Estimated by a model fitted to DFT

At the estimated HSE06 level, Sc on Hf's site next to Ta on Hf's site in monoclinic HfO2 shows a binding energy for Sc_Hf(-1) + Ta_Hf(-1) → Sc_Hf–Ta_Hf(-2) of -0.15 eV.